| Crystal | Space group | System | Method | Remark | Result |
|---|---|---|---|---|---|
| WMoSe2S2 | P-6m2 | Mg_Se | ML-hybrid DFT (HSE06) | further charges may be stable | E(+/0) - E_VBM 0.59 eV |
| rock salt-type BaO(001) with a Sn(100) overlayer | - | - | ML-r2SCAN+rVV10 with HSE06 band edges | - | electron Schottky barrier 0.98 eV |
| Ge | R-3m | neutral Ge vacancy, Ge-rich | ML-r2SCAN+rVV10 | - | formation energy 2.47 eV |
| amorphous Si70Ni30 oxide | - | - | an ML model of a learned potential | - | mass density ρ_m 2.52 g/cm³ |
| Sc2Nb2Ga3 | C2/m | (100) face | ML-DFT (r2SCAN) | - | E_surf 1.66 J/m2 |
| Fe7AlO12 | P-1 | Al and Fe on each other's sites, charge: 0 | ML-DFT (r2SCAN) | - | formation energy of a close antisite pair 0.04 eV |
| SrAu2Mn2 | P4/nmm | - | ML-DFT (r2SCAN) | - | ΔE_f -0.46 eV atom⁻¹ |
| β-(AlxGa1−x)2O3 (x = 0.625)/β-(AlxGa1−x)2O3 (x = 0.25) heterostructure, pseudomorphic on β-Ga2O3(001) | - | - | an ML model of a dielectric-dependent hybrid with spin–orbit coupling | this method failed a lab check | conduction band discontinuity ΔE_c (positive if higher in β-Al0.5Ga1.5O3) -0.72 eV |
| Cd0.5625Mg0.4375S/MgS0.8125Se0.1875 on Ge(110) | - | - | ML-HSE06 with spin–orbit coupling | this method failed a lab check | conduction band discontinuity ΔE_c (positive if higher in MgS0.8125Se0.1875) 0.84 eV |
| ScGaO3 | Pnma | - | ML-r2SCANh | - | electronic dielectric constant 4.27 |
| Rb6Br5Cl | C2/m | - | ML-r2SCAN+rVV10 | - | estimated VBM–CBM gap 4.99 eV |
| bct In(101) on cubic AlAs(100), lattice match 2 | - | - | ML-r2SCAN+rVV10 | this method failed a lab check | work of separation W_sep 1.19 J/m2 |
| barytocalcite BaCa(CO3)2 | - | N_O | ML-hybrid DFT (HSE06) | further charges may be stable | E(+/0) - E_VBM 0.81 eV |
| Fm-3m Cu(110) on I4/mcm TlInSe2(100) | - | - | ML-r2SCAN+rVV10 | this method failed a lab check | work of separation W_sep 1.15 J/m2 |
| SbPd17Pt2Se17 | P1 | neutral Sb vacancy, Sb-rich | ML-r2SCAN+rVV10 | - | formation energy 2.35 eV |
| CuPd2AsTe4 | I-42m | - | an ML model of the bands' velocities (r2SCAN, with PBEsol's spin-orbit correction) | - | ħω_p (r²SCAN) 3.34 eV |
| Sc4P3Te | P6_3/mmc | - | ML-DFT (r2SCAN) | - | estimated VBM–CBM gap 0.00 eV |
| Pnma GeS(001) on I4/mmm Ba2ZrO4(001) | - | - | ML-r2SCAN+rVV10 | this method failed a lab check | work of separation W_sep 0.67 J/m2 |
| Ra2GaInS5 | P-3m1 | - | ML-DD-r2SCANH with spin-orbit coupling | - | estimated VBM–CBM gap 2.13 eV |
| Fe3PdB2 | P-1 | - | ML-DFT (r2SCAN) | - | estimated VBM–CBM gap 0.00 eV |
| hexagonal Ho(0001)/orthorhombic Ag2GeS3(010) interface | - | - | ML-r2SCAN+rVV10 with HSE06 band edges | this method failed a lab check; 4f levels left out | electron Schottky barrier 0.24 eV |
| AlAs/InSb heterostructure, pseudomorphic on GaAs(001) | - | - | ML-HSE06 with spin–orbit coupling | this method failed a lab check | valence band discontinuity ΔE_v (positive if higher in AlAs) -1.97 eV |
| LaMg6P2 | P4/mmm | (101) face | ML-DFT (r2SCAN) | - | meta-GGA (r2SCAN) adsorption energy for *Cl -2.50 eV |
| Ac3Al2Mo5N15 | P-1 | - | ML-DFT (r2SCAN) | - | hole effective mass m_p* 2.89 m_e |